Th₂Sc₆TiO₁₅ (P-1) / ML-r²SCAN / formation energy per atom -3.83 eV per atom